Approximate values from a learned model for possibly hypothetical materials (not simulated directly).

| Crystal | Method | Remark | W<sub>sep</sub> [J/m^2] |
|---|---|---|---|
| Cmcm YSi (010) on Fm-3m Tl2PtCl6 (100) | ML-r²SCAN+rVV10 | this method failed a lab check | 1.3 |
| I-42d AgGaSe2(110) on P21/m HfN3(001) | ML-r²SCAN+rVV10 | this method failed a lab check | 0.6 |
| ThNi<sub>2</sub>(10-11)/Ba<sub>3</sub>V<sub>2</sub>O<sub>8</sub>(0001) interface | ML-r²SCAN+rVV10 | this method failed a lab check | 1.0 |
| trigonal La<sub>2</sub>O<sub>3</sub>(0001)/YRh<sub>2</sub>(111) interface | ML-r²SCAN+rVV10 | this method failed a lab check | 1.9 |
| Cr<sub>2</sub>O<sub>3</sub>(0001)/tetragonal HfO<sub>2</sub>(001) interface | ML-r²SCAN+rVV10 | this method failed a lab check | 1.4 |
| Nd<sub>2</sub>O<sub>2</sub>Te(103)/AgInTe<sub>2</sub>(110) interface | ML-r²SCAN+rVV10 | this method failed a lab check | 0.6 |
| Cmc21 Ge2ON2(100) on Pmc21 AlGaN2(010) [wurtzite (10-10)], fit 2 | ML-r²SCAN+rVV10 | this method failed a lab check | 2.7 |
| ZrSi(010)/TiS<sub>3</sub>(001) interface | ML-r²SCAN+rVV10 | this method failed a lab check | 1.1 |
| Sn(110)/BeS(110) interface | ML-r²SCAN+rVV10 | this method failed a lab check | 0.3 |
| NbGa<sub>3</sub>(001)/HoMg(100) interface | ML-r²SCAN+rVV10 | this method failed a lab check | 3.2 |
| Fe<sub>3</sub>Al(100)/Bi<sub>2</sub>MgO<sub>6</sub>(100) interface, coincidence cell 2 | ML-r²SCAN+rVV10 | this method failed a lab check | 4.8 |
| SrGa<sub>4</sub>(103)/MgBr<sub>2</sub>(0001) interface | ML-r²SCAN+rVV10 | this method failed a lab check | 0.2 |
| NbRh<sub>3</sub>(110)/FeGa<sub>3</sub>(111) interface | ML-r²SCAN+rVV10 | this method failed a lab check | 4.3 |
| SnTe(111)/Si(100) interface, coincidence cell 2 | ML-r²SCAN+rVV10 | this method failed a lab check | 1.2 |
| Lu<sub>2</sub>Ti<sub>2</sub>O<sub>7</sub>(110)/Nb(110) interface | ML-r²SCAN+rVV10 | this method failed a lab check | 1.9 |
| Rb<sub>2</sub>TeCl<sub>6</sub>(111)/PbSe(100) interface, coincidence cell 3 | ML-r²SCAN+rVV10 | this method failed a lab check | 0.3 |
| Fm-3m Ag(110) on P43212 ZnP2(001) | ML-r²SCAN+rVV10 | this method failed a lab check | 1.1 |
| P63/mmc La(0001) on Fm-3m BaS(100) | ML-r²SCAN+rVV10 | this method failed a lab check | 0.8 |
| Ag(110)/KBr(110) interface | ML-r²SCAN+rVV10 | this method failed a lab check | 0.4 |
| P63mc ZnO(10-10) on Pm-3m TmMg(111) | ML-r²SCAN+rVV10 | this method failed a lab check | 3.4 |
| AlInAs<sub>2</sub>(100) [zincblende (110)]/TiN(100) interface | ML-r²SCAN+rVV10 | this method failed a lab check | 0.8 |
| SnO<sub>2</sub>(110)/LaZn(110) interface, coincidence cell 2 | ML-r²SCAN+rVV10 | this method failed a lab check | 3.0 |
| Fd-3m LaRh2(110) on F-43m ZnS(110) | ML-r²SCAN+rVV10 | this method failed a lab check | 1.8 |
| AgGaS<sub>2</sub>(101)/Ge(111) interface | ML-r²SCAN+rVV10 | this method failed a lab check | 1.2 |
| PbBrF(001)/LaSb(100) interface | ML-r²SCAN+rVV10 | this method failed a lab check | 0.4 |
| SrWO<sub>4</sub>(001)/Ge(110) interface, coincidence cell 3 | ML-r²SCAN+rVV10 | this method failed a lab check | 0.5 |
| P-4m2 Si3Ge(110) [diamond structure (100)] on Pnma LaRhO3(001) | ML-r²SCAN+rVV10 | this method failed a lab check | 3.0 |
| Fd-3m La2Hf2O7(110) on P-3m1 Sb2Te(0001) | ML-r²SCAN+rVV10 | this method failed a lab check | 0.3 |
| ScSb(100)/IrO<sub>2</sub>(110) interface | ML-r²SCAN+rVV10 | this method failed a lab check | 2.5 |
| I4/mcm TlInSe2(100) on Ia-3 Lu2O3(110) | ML-r²SCAN+rVV10 | this method failed a lab check | 0.5 |
| TaAs(001)/Ge<sub>2</sub>Sb<sub>2</sub>Te<sub>5</sub>(0001) interface | ML-r²SCAN+rVV10 | this method failed a lab check | 2.3 |
| ZnGeAs<sub>2</sub>(101)/CaCN<sub>2</sub>(01-12) interface | ML-r²SCAN+rVV10 | this method failed a lab check | 0.5 |